These notes report only estimates from a machine-learned model of what the named methods would give, not calculations or measurements. Some random noise has been added.

ML-estimated r²SCAN solute segregation energy (energy with the dopant at its preferred interface site less that with it in the semiconductor) for P at a site normally held by Si at the buried interface of Al0.7Ca0.3O1.35-covered SiGe3(001) (remark: an idealized interface; a learned potential made the glass): -1.1 eV.
The dopant segregation energy (positive if the dopant prefers the semiconductor interior to every interface site) that ML-estimated r²SCAN assigns to one Na atom in an interstitial position at an interface site in the Sr5Ge3/Si(110) stack (remark: an idealized interface) is about -0.81 eV.
We report the ML-estimated r²SCAN energy of segregation (dopant at the optimal interface site minus dopant in the semiconductor) for one Ru atom in an interstitial position at the SiGe(001) face beneath a layer of LuSi (remark: an idealized interface) as -1.91 eV.
What does ML-estimated r²SCAN give for the segregation energy per atom (most stable interface position minus a position inside the semiconductor) of the CoAl/Si(001) heterointerface hosting vanadium at an interstitial site (remark: an idealized interface)? -1.6 eV.
With the ML-estimated r²SCAN functional, the interface segregation energy for P on a host lattice site at an interface site in the VGe2 (CrSi2 type)/Si(110) stack (remark: an idealized interface) works out to -1.2 eV.
Q: What is the ML-estimated r²SCAN interface segregation energy (referenced to the dopant inside the semiconductor, negative if the best interface site attracts it) for one Zn atom in an interstitial position at an interface site in the TiAl2 (relaxed from COD 1528043)/Si(110) stack (remark: an idealized interface)? A: -2.4 eV.
The ML-estimated r²SCAN result for the segregation energy per dopant atom of the Ti_i defect at the plane of contact between Ni3Ge and Si(111) (remark: an idealized interface) is about -1.9 eV.
